Machine-learning estimates for materials that may not exist (not calculations):

Pnma Ir2Si(100) on Pm-3m TbZn(110), fit 2
functional: ML-r2SCAN+rVV10
remark: this method failed a lab check
work per unit area to separate the interface into two free surfaces: 4.49 J m-2

TaC(100) [Fm-3m]/Cu(100) [Fm-3m] stack, coincidence cell 2
functional: ML-r2SCAN+rVV10
remark: this method failed a lab check
work per unit area to separate the interface into two free surfaces: 2.37 J m-2

ScPO4(100) [I41/amd]/Si(100) [Fd-3m] stack, coincidence cell 3
functional: ML-r2SCAN+rVV10
remark: this method failed a lab check
work per unit area to separate the interface into two free surfaces: 0.78 J m-2

P4/mbm V3B2(100) on P-43m Cu3TaS4(110)
functional: ML-r2SCAN+rVV10
remark: this method failed a lab check
work per unit area to separate the interface into two free surfaces: 2.83 J m-2

BaAg5(0001) [P6/mmm]/TiC(100) [Fm-3m] stack, coincidence cell 2
functional: ML-r2SCAN+rVV10
remark: this method failed a lab check
work per unit area to separate the interface into two free surfaces: 1.55 J m-2

F-43m CdSe(110) on Pm-3m Ti3AlN(110)
functional: ML-r2SCAN+rVV10
remark: this method failed a lab check
work per unit area to separate the interface into two free surfaces: 2.71 J m-2

Hf5Al3N(10-10) [P63/mcm]/NdCd(100) [Pm-3m] stack
functional: ML-r2SCAN+rVV10
remark: this method failed a lab check
work per unit area to separate the interface into two free surfaces: 2.55 J m-2

ErAuSn(110) [F-43m]/SnSe2(0001) [P-3m1] stack
functional: ML-r2SCAN+rVV10
remark: this method failed a lab check
work per unit area to separate the interface into two free surfaces: 1.41 J m-2

NbN(10-11) [P-6m2]/AlInN2(010) [Pmc21] [wurtzite (10-10)] stack, coincidence cell 3
functional: ML-r2SCAN+rVV10
remark: this method failed a lab check
work per unit area to separate the interface into two free surfaces: 3.21 J m-2

NaMgAs(001) [P4/nmm]/InGaP2(100) [P-4m2] [zincblende (110)] stack
functional: ML-r2SCAN+rVV10
remark: this method failed a lab check
work per unit area to separate the interface into two free surfaces: 0.40 J m-2

Y2O3(110) [Ia-3]/Cu(100) [Fm-3m] stack
functional: ML-r2SCAN+rVV10
remark: this method failed a lab check
work per unit area to separate the interface into two free surfaces: 1.34 J m-2

P63/mmc CuAlO2(10-10) on Pnma SrH2(100)
functional: ML-r2SCAN+rVV10
remark: this method failed a lab check
work per unit area to separate the interface into two free surfaces: 1.04 J m-2